| Compound | Method | Remark | Young's modulus [GPa] |
|---|---|---|---|
| amorphous Fe72B12Si16 | ML-r2SCAN | a learned potential made the glass; the modulus is about 15% above a fully relaxed glass's | 167 |
| amorphous Al81Ta19 oxide | ML-r²SCAN+rVV10 | a learned potential made the glass | 147 |
| amorphous C45H40Si15 at 1.984 g/cm³ | ML-r²SCAN+rVV10 | a learned potential made the glass | 113 |
| boron oxynitride glass (BO1.018N0.321) | ML-r²SCAN+rVV10 | a learned potential made the glass | 57 |
| Si0.43Al0.38Mg0.19Ox glass | ML-r²SCAN+rVV10 | a learned potential made the glass | 99 |
| amorphous Hf80P20 oxynitride with 10% N | ML-r²SCAN+rVV10 | a learned potential made the glass | 128 |
| aluminum silicon barium oxynitride glass (Al0.63Si0.26Ba0.11O0.888N0.458) | ML-r²SCAN+rVV10 | a learned potential made the glass | 135 |
| amorphous Zn40Sn33Ge27 oxide | ML-r²SCAN+rVV10 | a learned potential made the glass | 99 |
| Sn0.47In0.33Si0.2Ox glass | ML-r²SCAN+rVV10 | a learned potential made the glass | 106 |
| silicon aluminum yttrium oxynitride glass (Si0.4Al0.39Y0.21O1.434N0.177) | ML-r²SCAN+rVV10 | a learned potential made the glass | 114 |
| Zr0.63Ta0.37Ox glass | ML-r²SCAN+rVV10 | a learned potential made the glass | 122 |
| Ta0.85Si0.15Ox glass | ML-r²SCAN+rVV10 | a learned potential made the glass | 87 |
| P0.79Mg0.14Sn0.07Ox glass | ML-r²SCAN+rVV10 | a learned potential made the glass | 56 |
| Ti0.63Nb0.24Zn0.13Ox glass | ML-r²SCAN+rVV10 | a learned potential made the glass | 107 |
| Sn0.55Ga0.26Al0.19Ox glass | ML-r²SCAN+rVV10 | a learned potential made the glass | 137 |
| Te0.73Si0.14In0.13 glass | ML-r²SCAN+rVV10 | a learned potential made the glass | 20.1 |
| Mo0.69W0.17Si0.14 glass | ML-r2SCAN | a learned potential made the glass; the modulus is about 15% above a fully relaxed glass's | 196 |
| Ge0.65Mg0.35Ox glass | ML-r²SCAN+rVV10 | a learned potential made the glass | 83 |
| amorphous Fe52Zr21Cu27 | ML-r2SCAN | a learned potential made the glass; the modulus is about 15% above a fully relaxed glass's | 106 |
| amorphous Ca60Al40 oxide | ML-r²SCAN+rVV10 | a learned potential made the glass | 85 |
| Fe0.81Hf0.15B0.04 glass | ML-r2SCAN | a learned potential made the glass; the modulus is about 15% above a fully relaxed glass's | 133 |
| In0.57Al0.3Si0.13Ox glass | ML-r²SCAN+rVV10 | a learned potential made the glass | 109 |
| amorphous Hf90C7Y3 oxide | ML-r²SCAN+rVV10 | a learned potential made the glass | 146 |
| silicon hafnium oxynitride glass (Si0.89Hf0.11O0.8N0.8) | ML-r²SCAN+rVV10 | a learned potential made the glass | 157 |